Machine-learning estimates, not calculations

Calculations on Mo on Ga's site next to a vacancy of O in β-Ga2O3 [C2/m] with surrogate DFT-HSE06 yield a binding energy Eb (> 0 is attractive) for (Mo_Ga-Va_O)^{4+} from Mo_Ga^{2+} + Va_O^{2+} of -1.22 eV. With ML-estimated DFT-HSE06, we obtain for the hydrogen-silicon pair (H_i–Si_P) in zinc-blende InP a binding energy Eb (> 0 is attractive) for Fermi level in the middle of the gap of 0.84 eV. Calculations on K on C's site next to interstitial F in 4H-SiC [P63mc] with ML-predicted DFT-HSE06 (remark: shallow levels aren't counted) yield an E(4+/3+) - E_VBM of 0.06 eV. With estimated DFT-HSE06, we obtain for the hydrogen-beryllium pair (H_i–Be_In) in bixbyite In2O3 a binding energy Eb (> 0 is attractive) for Fermi level at the host's own trapped hole's level of -0.09 eV. Calculations on vanadium at an interstitial site complexed with a substitutional nitrogen impurity at the oxygen site in monoclinic HfO2 with ML-estimated DFT-HSE06 (remark: shallow levels aren't counted) yield an E(6+/5+) - E_VBM of 0.79 eV. With estimated DFT-HSE06, we obtain for the nitrogen-manganese pair (NO–MnZn) in wurtzite ZnO a binding energy Eb (> 0 is attractive) for (Mn_Zn-N_O)^{2+} from Mn_Zn^{1+} + N_O^{1+} of 1.07 eV. Calculations on carbon hopping between interstitial positions in tetragonal ZrO2 (q = -2) with ML-estimated DFT-r2SCAN yield a migration barrier of 1.64 eV. Calculations on Li on Al's site next to Zr on Al's site in α-Al2O3 [R-3c] with estimated DFT-HSE06 yield a binding energy Eb (> 0 is attractive) for neutral defects of 5.89 eV.